Estimates, from a fitted model

ML-estimated band gap [eV]:
Lu₁.₈Cu₀.₁O₂.₉ 4.02
Na2Cd0.1Zn0.9Sn2S6 2.88
RbCuS 2.27
K₄Li₂CoPd₂Cl₁₆ 1.68
Fe₀.₉₉Ni₀.₀₁S₀.₉₆₃ 0.78
Na₂GaAgSb₂ 0.77
CsLaSn₀.₀₆Ge₀.₉₄Se₄ 2.47
LiSc(SeO₃)₂ [Pnma] 5.59